About these data: all values are estimated by a machine-learned model of the named method and are neither calculated nor measured. Some random noise has been added.

ML-predicted HSE06 hybrid DFT predicts the binding energy for neutral pair from neutral constituents (> 0 is attractive) for Ga on Ge's site next to interstitial B in diamond-cubic Ge (Fd-3m) to be about 1.04 eV.
Evaluating the binding energy of the complex (isolated defects minus complex) for neutral defects for a substitutional Ti impurity next to the Cr interstitial (Ti_{Ge}–Crᵢ) in diamond-cubic germanium with ML-predicted HSE06 hybrid DFT gives about 1.7 eV.
Note that the ML-predicted HSE06 hybrid DFT total binding energy (energy released on assembling the neutral cluster from isolated neutral defects) for a vacancy with two Si and one As on neighbouring lattice sites in α-Ge is 1.37 eV.
For a system consisting of the antimony-tantalum pair (Sb_Si–Taᵢ) in zinc-blende Si₀.₅Ge₀.₅ (alloy in an ordered configuration), the ML-predicted HSE06 hybrid DFT Eb (isolated defects minus complex) for neutral defects is 0.1 eV.
Using ML-predicted r2SCAN meta-GGA, we find that the dopant segregation energy for one cobalt atom in an interstitial position sitting between the ZrPt₃ film and the Si(111) surface (remark: an idealized interface) is about -2.4 eV.
The entry for La on Al's site next to Ta on Al's site in wurtzite AlN (P63mc) records the ML-predicted HSE06 hybrid DFT binding energy E<sub>b</sub> (positive if bound) for neutral defects as about 0.2 eV.
